Estimated by a model fitted to DFT

| compound | space group | case | theory | remark | result |
|---|---|---|---|---|---|
| hexagonal La2O3 | - | Y–Mn defect pair (Y_La–Mn_i) | ML-predicted HSE06 | shallow levels aren't counted | transition level below conduction band (+2/+1) 2.55 eV |
| 4H-SiC | P63mc | Se on Si's site next to a vacancy of Si | ML-estimated HSE06 | - | binding energy (positive if they attract) (Se_Si(0) + v_Si(-1) → Se_Si–v_Si(-1)) 2.38 eV |
| HfO2 | Pca21 | C–Lu defect pair (C_O–Lu_Hf) | ML-HSE06 | - | binding energy (positive if they attract) (C_O(+3) + Lu_Hf(-1) → C_O–Lu_Hf(+2)) 0.73 eV |
| diamond cubic Si | Fd-3m | Ge on Si's site next to a vacancy of Si | ML-predicted HSE06 | shallow levels aren't counted | transition level above valence band (-1/-2) 1.04 eV |
| alpha-Al2O3 | R-3c | Ga–Sb defect pair (Ga_Al–Sb_Al) | ML-predicted HSE06 | - | binding energy (positive if they attract) (Fermi level at the valence band's top) -0.1 eV |
| beta-Ga2O3 | C2/m | Li on Ga's site next to interstitial N | estimated HSE06 | - | binding energy (positive if they attract) (Li_Ga(-1) + N_i(+1) → Li_Ga–N_i(0)) 2.51 eV |
| alpha-quartz SiO2 | P3221 | Na on Si's site next to interstitial N | ML-HSE06 | shallow levels aren't counted | transition level above valence band (-1/-2) 4.08 eV |
| beta-Si3N4 | - | C–Se defect pair (C_N–Se_N) | ML-estimated HSE06 | - | binding energy (positive if they attract) (C_N(+1) + Se_N(+1) → C_N–Se_N(+2)) -0.23 eV |